Estimates for ideal, clean interfaces

P63/mmc Tc(0001) on Cc Cu2GeS3(010) was studied in surrogate r²SCAN+rVV10 (remark: this method failed a lab check: work of separation), where its work of separation equals 2.8 J/m².

Within surrogate r²SCAN+rVV10, a film of tetragonal Ti5Se4(110) on hexagonal CdSe(10-10) (remark: this method failed a lab check: work of separation) is found to have a work of separation of 0.6 J/m².

Within surrogate r²SCAN+rVV10, a film of tetragonal ZnGeAs2(100) on cubic MgAl2O4(100) is found to have a work of separation of 1.5 J/m².

a film of TaN(11-20) (P-6m2) on orthorhombic Ru2Si(100) was studied in surrogate r²SCAN+rVV10, where its work of separation equals 4.5 J/m².

I4/mmm TiH2(101) on P63mc AlN(11-20) was studied in surrogate r²SCAN+rVV10 (remark: this method failed a lab check: work of separation), where its work of separation equals 1.7 J/m².

a film of orthorhombic BiInO3(110) on antiperovskite K3OI(100) was studied in surrogate r²SCAN+rVV10, where its work of separation equals 1.3 J/m².

Fm-3m Th(111) on Pm-3m YbHg(100) was studied in surrogate r²SCAN+rVV10, where its work of separation equals 2.1 J/m².

Within surrogate r²SCAN+rVV10, Pm-3m MgAu(110) on P41212 TeO2(100) (remark: this method failed a lab check: work of separation) is found to have a work of separation of 1.5 J/m².